# Surrogate-model predictions for possibly hypothetical materials (not calculations)

[an ML model of a learned potential] amorphous Si80Sr14Ta6 oxide: ρ_mass = 2.86 g/cm3
[ML-r2SCAN meta-GGA] Rb2PtH6 (Fm-3m): electron effective mass m* = 0.75 m_e
[ML-r2SCAN+rVV10] ZrCoBi(110) deposited on RbCl(100) (remark: this method failed a lab check): work per unit area to separate the interface into two free surfaces = 0.43 J m⁻²
[ML-HSE06 + spin-orbit coupling] CdTe/Cd0.8125Zn0.1875Te heterojunction grown on CdTe(110) (remark: this method failed a lab check): valence band offset ΔEv (positive if lower in Zn0.1875Cd0.8125Te) = -0.03 eV